However they are worded, all statements below give machine-learned estimates of the named method's results, not calculations or measurements. Some random noise has been added.

Modelling a vacancy whose nearest neighbours include two Ga and one Zn in diamond cubic Si (Fd-3m) with estimated HSE06, one finds that the vacancy-dopant cluster binding energy (amount by which the neutral cluster lies below all its isolated neutral parts) is 5.1 eV.
Turning to interstitial chlorine at the interface of V3Si on Ge (001) (remark: an idealized interface), the estimated r²SCAN interfacial segregation energy amounts to -3.7 eV.
The bulk-to-interface segregation energy that estimated r²SCAN assigns to molybdenum at an interstitial site at the interface between CoSi (FeSi type) and Si (110) (remark: an idealized interface) is about -2.8 eV.
Property: total cluster binding energy; system: the vacancy-centred Ga3AlV cluster in diamond cubic Si (Fd-3m) (remark: all defects neutral); estimated HSE06 value: 5.4 eV.
The short answer is that the estimated HSE06 interstitial binding energy (relative to the existing neutral cluster and a distant neutral interstitial, positive if bound) for interstitial lithium added to a vacancy whose nearest neighbours include one Sn in diamond-cubic germanium (Fd-3m) is 1.35 eV.
The estimated HSE06 prediction for the binding energy of the complex (positive means attraction) for neutral pair from neutral constituents of the Hf–Ta complex (Hf_{i}–Ta_{i}) in zinc-blende GeSi (long-range-ordered alloy) is 1.59 eV.
The short answer is that the estimated HSE06 binding energy (positive if they attract) (between neutral defects) for the magnesium-hafnium pair (Mg_Al–Hf_i) in zinc blende AlAs (F-43m, No. 216) is 2.32 eV.
